Neural-network predictions for materials that may not exist

ML-r2SCAN+rVV10 with HSE06 band edges run on ordered In0.875Ga0.125Sb (F-43m), Sb vacancy (V_Sb), in the growth that favours it most (remark: further charges may be stable) finished: formation energy with the Fermi level at midgap = 2.0 eV
ML-DFT-r2SCAN run on MoRu (Pm-3m), (111) surface finished: workfunction = 4.2 eV
ML-DFT-r2SCAN run on Ti3MoRu2 (Cmmm), (010) surface plane finished: γ_surf = 2.6 J/m²
ML-DFT-r2SCAN run on W on ZnSe(110) finished: interface energy = 2.1 J/m²
ML-r2SCAN with HSE06 band edges run on YIn3N4 (Cmc21), N vacancy (V_N) (remark: further charges may be stable) finished: (0/+1) defect level above the top of the valence band = 1.5 eV
ML-r2SCAN+U run on Mg3NiSi2O8 (R-3m) finished: hole effective mass = 5 m_e
ML-RPBE run on MgSiAs2 (I-42d), (110) surface plane finished: RPBE ΔE_ads(*H) = 0.1 eV
ML-r2SCAN with HSE06 band edges run on Ca10MgTiSn3Te3 (Cmce), N on the Te site (N_Te), in the growth that favours it most (remark: further charges may be stable) finished: formation energy with the Fermi level at midgap = 2.0 eV
ML-DFT-r2SCAN run on NaScSi2O6 pyroxene finished: average electron effective mass = 5 m_e
ML-DFT-r2SCAN run on Zn2SiTe4 (Pnma) finished: modulus of rigidity = 19 GPa
ML-RPBE run on TiIn2 (P4/mmm), (110) surface finished: RPBE ΔE_ads(*H) = -0.4 eV
ML-r2SCAN and r2SCAN+rVV10 run on ordered TaIn0.5Ga0.5CoS5 (P-1) finished: ε_∞ = 9
ML-r2SCAN with HSE06 band edges run on TaPd2 in contact with Ge(110) (remark: this method failed a lab check) finished: n-SBH = 0.6 eV
ML-r2SCAN+rVV10 run on non-crystalline 39.6La2O3·31.3HfO2·19.4SnO2·9.7Al2O3 (remark: a learned potential made the glass) finished: E = 99 GPa
ML-DFT-r2SCAN run on Al2AgGe3 (Fmmm) finished: predicted band gap E_g = 0.0 eV
ML-DFT-r2SCAN run on LaBaGa (Pnma), (101) surface plane finished: γ_surf = 0.6 J/m²